Surrogate-model predictions

Within ML-estimated r2SCAN+rVV10, Pd (100)/BiOCl (001) (remark: this method failed a lab check: work of separation) is found to have a W_sep of 0.78 J/m^2.

Fm-3m Pd(100) on I4/mcm W2B(101) was studied in ML-estimated r2SCAN+rVV10, where its W_sep equals 5.15 J/m^2.

Within ML-estimated r2SCAN+rVV10, P-3m1 PtSe2(0001) on Cmce Ga(100) is found to have a W_sep of 0.58 J/m^2.

Zr (0001)/Pt₃Ge (211) was studied in ML-estimated r2SCAN+rVV10, where its W_sep equals 4.91 J/m^2.